formula, space group, case, functional, remark, result
Al₃O₄W, "C222₁, no. 20", (001) slab, ML-r2SCAN+U, -, ionization energy 5.1 eV
TiZn₃ on a diamond(110) substrate, -, -, ML-DFT-r2SCAN, -, interface energy 3.3 J/m²
film of B₂S₃ on Ge₇Sn, -, -, ML-r2SCAN with hybrid band edges, a learned potential made the glass; this method failed a lab check, electron barrier 2.9 eV
Ba3Au3Sb4, I-43d, "neutral Ba vacancy, Ba-rich", ML-r2SCAN+rVV10, -, formation energy 4.3 eV
Al0.25Ga0.75As0.6875P0.3125/Hg0.0625Zn0.5625Cd0.375Se0.9375Te0.0625 on AlP(001), -, -, ML-HSE06+SOC, this method failed a lab check, electron barrier from the first layer into the second -0.6 eV
CuTe on a BP(110) substrate, -, -, ML-DFT-r2SCAN, -, interface energy 1.5 J/m²
La₁₇O₄₈Sc₁₅, "P-1, no. 2", (010) slab, ML-DFT-r2SCAN, -, surface energy 1.3 J/m²
CdCs₂F₆Tl, "Fm-3m, no. 225", -, ML-DFT-HSE06, -, predicted band gap 0.1 eV
SmHf2N3, Immm, -, "ML-r2SCAN, quasi-harmonic to first order", -, mean linear thermal expansion at 300 K by r2SCAN 7 10⁻⁶/K
MgNaO₄Pa, "Imma, no. 74", -, ML-r2SCAN+U, -, hole mass 2.9 m_e
P4132 Ta3Al2C(100) on F-43m BeSe(100), -, -, ML-r2SCAN+rVV10 with HSE06 band edges, this method failed a lab check, electron barrier 1.7 eV
GeMg₂Pt₃Y₃, "Amm2, no. 38", -, ML-DFT-r2SCAN, -, plasma frequency 3.6 eV